A fitted model's guesses for known or invented materials:

Calculations on orthorhombic SrNb2O6 (Pnma) with ML-HSE06, on the structure from r2SCANh yield a high-frequency dielectric constant (HSE06) of 4.46.

Calculations on an amorphous Al0.8Ga0.2O1.5/GaN stack with ML-r2SCAN with hybrid band edges (remark: a learned potential made the glass; this method failed a lab check) yield a conduction band offset (CBO, the insulator relative to the semiconductor) of 1.98 eV.